Predictions of a model fitted to DFT for real and hypothetical materials (not simulated directly)

Within ML-PBEsol, Ba₂SnSi₂O₈ [#100] is found to have a bulk modulus of 80 GPa.